Estimates for ideal, clean interfaces

Task: estimate the ML-estimated r2SCAN+rVV10 result for C40 TaGe2(0001) deposited on fcc Al(111).
Answer: work of separation 2.9 J/m2

Q: What does ML-estimated r2SCAN+rVV10 give for hexagonal Re(10-10) deposited on tetragonal TiGa3(112)?
A: The work of separation is 3.9 J/m2.

Q: What does ML-estimated r2SCAN+rVV10 give for hexagonal TaSi2(10-10) deposited on tetragonal W5Si3(100)?
A: The work of separation is 3.4 J/m2.

Task: estimate the ML-estimated r2SCAN+rVV10 result for fcc Ac(100) deposited on cubic FeCo(110).
Answer: work of separation 2.8 J/m2

Q: What does ML-estimated r2SCAN+rVV10 give for hexagonal ZrNi3(10-10) deposited on SiO2(101) [I-42d] (remark: this method failed a lab check: work of separation)?
A: The work of separation is 2.6 J/m2.

Q: What does ML-estimated r2SCAN+rVV10 give for cubic HfRu(110) deposited on orthorhombic PtO2(100) (remark: this method failed a lab check: work of separation)?
A: The work of separation is 5.2 J/m2.

Q: What does ML-estimated r2SCAN+rVV10 give for Fm-3m ScSb(100) on Pm-3m CsAu(110) (remark: this method failed a lab check: work of separation)?
A: The work of separation is 0.6 J/m2.

Task: estimate the ML-estimated r2SCAN+rVV10 result for hexagonal NiSb(10-10) deposited on hexagonal HfB2(10-11).
Answer: work of separation 1.6 J/m2

Task: estimate the ML-estimated r2SCAN+rVV10 result for SiO2(001) [I-42d] deposited on tetragonal CaO2(001).
Answer: work of separation 0.9 J/m2

Task: estimate the ML-estimated r2SCAN+rVV10 result for Fm-3m ErSb(100) on P42/mnm GeO2(100) (remark: this method failed a lab check: work of separation).
Answer: work of separation 1.1 J/m2

Q: What does ML-estimated r2SCAN+rVV10 give for pyrite-type CuS2(110) deposited on rock-salt PaN(100)?
A: The work of separation is 2.9 J/m2.

Q: What does ML-estimated r2SCAN+rVV10 give for monoclinic TiO(001) deposited on cubic CoSi2(110)?
A: The work of separation is 2.5 J/m2.

Task: estimate the ML-estimated r2SCAN+rVV10 result for cubic Ir(110) deposited on cubic SrPd2(100).
Answer: work of separation 3.4 J/m2

Q: What does ML-estimated r2SCAN+rVV10 give for rhombohedral KHoS2(10-14) deposited on cubic GaAs(110)?
A: The work of separation is 0.5 J/m2.

Q: What does ML-estimated r2SCAN+rVV10 give for P6/mmm ZrB2(0001) on I4/mmm TiGa3(112)?
A: The work of separation is 3.8 J/m2.

Q: What does ML-estimated r2SCAN+rVV10 give for tetragonal PdHg(111) deposited on hexagonal Ti(0001)?
A: The work of separation is 3.8 J/m2.

Q: What does ML-estimated r2SCAN+rVV10 give for cubic YbHg(111) deposited on cubic ScPdSb(100) (remark: this method failed a lab check: work of separation)?
A: The work of separation is 1.7 J/m2.

Task: estimate the ML-estimated r2SCAN+rVV10 result for cubic NaCl(100) deposited on tetragonal SrWO4(001).
Answer: work of separation 0.6 J/m2

Task: estimate the ML-estimated r2SCAN+rVV10 result for I41/amd Mo2N(001) on P21/m Ir4Si5(001).
Answer: work of separation 3.3 J/m2

Task: estimate the ML-estimated r2SCAN+rVV10 result for hexagonal TaSi2(0001) deposited on bcc Ta(111).
Answer: work of separation 4.9 J/m2

Q: What does ML-estimated r2SCAN+rVV10 give for the AgMg(110)/GaN(11−20) interface (remark: this method failed its lab check)?
A: The work of separation is 1.7 J/m2.

Q: What does ML-estimated r2SCAN+rVV10 give for Pnma TlAgTe(001) on P21/m TiS3(001)?
A: The work of separation is 0.3 J/m2.

Q: What does ML-estimated r2SCAN+rVV10 give for orthorhombic Na2S5(110) deposited on perovskite LaLuO3(001)?
A: The work of separation is 0.8 J/m2.

Task: estimate the ML-estimated r2SCAN+rVV10 result for bcc Nb(110) deposited on rhombohedral Sb2Te3(0001) (remark: this method failed a lab check: work of separation).
Answer: work of separation 2.4 J/m2